Chapter 3 focuses on Na<sub>2</sub>O<sub>8</sub>P<sub>2</sub>VZn (P-3m1), with an ML-estimated c-axis lattice constant of 11.2 angstroms.
Take the ML-estimated lattice constant c of HgSn [R-3m] to be 6.91 Å.